Q: What does ML-r²SCAN+U give for FeAsO3 [R-3, No. 148] (remark: without LO-TO splitting)?
A: The highest Γ-point phonon frequency is 761 cm-1.

Task: estimate the ML-r²SCAN result for ReCa3O7 [C222_1, No. 20] (remark: without LO-TO splitting).
Answer: highest Γ-point phonon frequency 884 cm-1

Task: estimate the ML-r²SCAN+rVV10 result for glassy 53.5TiO2–16.3La2O3–30.2HfO2 (mol%) (remark: a learned potential made the glass).
Answer: ρ 6.13 g/cm^3

Task: estimate the ML-HSE06+SOC result for the Al0.6875Ga0.3125As0.5P0.5/AlAsP (P fraction 0.875) interface on a (001) GaAs substrate (remark: this method failed a lab check).
Answer: conduction band offset of AlAs0.125P0.875 with respect to Al0.6875Ga0.3125As0.5P0.5 -0.32 eV

Task: estimate the ML-r²SCAN+U result for Ti2MnNa5F15 [Cmcm, No. 63].
Answer: incompressibility 49.3 GPa

Task: estimate the ML-r²SCAN+rVV10 result for an In(101) coating on Sr-terminated SrZrO3(010) (remark: this method failed a lab check).
Answer: W_sep 0.72 J/m2

Q: What does ML-r²SCAN+rVV10 give for 1L-PdS2 on an As(0001) electrode?
A: The rigid work of separation is 0.28 J/m2.

Task: estimate the ML-r²SCAN with HSE06 band edges result for F on Sb's site in SrCaSbF [P4/nmm] (remark: further charges may be stable).
Answer: (+/0) CTL above the VBM 1.14 eV